Estimated by a model fitted to DFT

We ran ML-predicted HSE06 on a nearest-neighbor pair of substitutional silicon on the yttrium sublattice and a Ga_Y substitution in C-type Y2O3 (remark: shallow levels aren't counted) and found that its location of ε(+1/-1) above the valence band edge is 4.63 eV.

We ran ML-predicted HSE06 on the O_C-Ta_Si pair in zinc-blende SiC and found that its binding energy (positive if they attract) (Fermi level at mid-gap) is -0.47 eV.

We ran ML-estimated HSE06 on the V_Ga defect next to the Be_Ga substitutional defect in zinc-blende GaP (F-43m) and found that its complex binding energy, Be_Ga(-1) + v_Ga(0) → Be_Ga–v_Ga(-1) is 0.11 eV.

When migration of interstitial Si in La2O3 (P-3m1) (hexagonal, charge +2) is calculated with surrogate r2SCAN, the kinetic barrier to long-range diffusion is 1.66 eV.

We ran ML-predicted HSE06 on aluminum replacing a hafnium atom next to yttrium on the hafnium site in HfSiO4 (I41/amd) (remark: shallow levels aren't counted) and found that its transition level for +1/0 relative to the VBM is 0.2 eV.

We ran ML-estimated HSE06 on the nearest-neighbour configuration of substitutional Si on the Hf site and C on the Zr sublattice in Hf0.5Zr0.5O2 in hafnia's polar orthorhombic form, with Hf and Zr in alternate (001) planes (remark: shallow levels aren't counted) and found that its ε(+2/+1) − E_V is 0.85 eV.

We ran ML-HSE06 on interstitial N in the first coordination shell of the Ga-on-Zr substitution in monoclinic ZrO2 (P21/c) (remark: shallow levels aren't counted) and found that its energy of the +4/+2 transition above the valence band top is 0.45 eV.

We ran estimated HSE06 on As at a site normally held by Sc as a nearest neighbour of the Se-on-O substitution in bixbyite Sc2O3 (remark: shallow levels aren't counted) and found that its E(-2/-4) − E_VBM is 5.58 eV.

When a Cd_Hf substitution next to tungsten substituting for hafnium in polar orthorhombic HfO2 is calculated with ML-HSE06, the complex binding energy, Cd_Hf(0) + W_Hf(+2) → Cd_Hf–W_Hf(+2) is 0.4 eV.

We ran ML-estimated HSE06 on Ag on Al's site next to a vacancy of Al in wurtzite AlN (P63mc) and found that its binding energy of the complex formed via Ag_Al(-2) + v_Al(-1) → Ag_Al–v_Al(-3) is -0.35 eV.

We ran surrogate HSE06 on the B_Si-N_i pair in α-quartz SiO2 and found that its binding energy associated with B_Si(-1) + N_i(+1) → B_Si–N_i(0) is 2.75 eV.

When the nearest-neighbour pair of a single C atom replacing N and an interstitial N atom in wurtzite GaN is calculated with ML-estimated HSE06, the E_B (neutral) is 2.59 eV.

We ran surrogate HSE06 on a complex of a Ga atom occupying an Al site and substitutional N on the O sublattice in theta-Al2O3 (remark: shallow levels aren't counted) and found that its ε(+3/+1) measured down from the conduction band edge is 6.15 eV.

When a vacancy on the Ga site paired with a Ni atom at an interstitial site in CuAu-type InGaAs2 (an ordered alloy) is calculated with surrogate HSE06 (remark: shallow levels aren't counted), the 0/-1 level relative to the VBM is 0.03 eV.

We ran surrogate HSE06 on the Mn_i-Mn_i complex in diamond cubic Si and found that its complex binding energy for total charge +1 is 1.04 eV.

When the Si_O-K_i pair in β-Ga2O3 is calculated with ML-predicted HSE06, the complex binding energy, Si_O(0) + K_i(+1) → Si_O–K_i(+1) is 0.24 eV.